At the ML-r²SCAN level, LaNb2Ga (Amm2) shows a speed of sound (transverse waves) of 2.09 km s⁻¹.

According to ML-r²SCAN, Gd16Ir4Er4O (Amm2) has a speed of sound (transverse waves) of 1.66 km s⁻¹.

At the ML-r²SCAN level, Na2Y7 (P-3m1) shows a speed of sound (transverse waves) of 2.18 km s⁻¹.

According to ML-r²SCAN, Mg3CoCu2Sn18Pd15 (Cmcm) has a speed of sound (transverse waves) of 2.03 km s⁻¹.